monoclinic Y₄HfZr₄Si₈Mo₃ (Cm, no. 8) by ML-r²SCAN -> bulk elastic modulus 133 GPa
monoclinic La₄IrAsS₂ (P2/m, no. 10) by ML-r²SCAN -> bulk elastic modulus 73 GPa
monoclinic indium metaphosphate (Cc, no. 9) by ML-r²SCAN -> bulk elastic modulus 47.9 GPa
CoGa2Al (Cmmm) by ML-r²SCAN -> bulk elastic modulus 114 GPa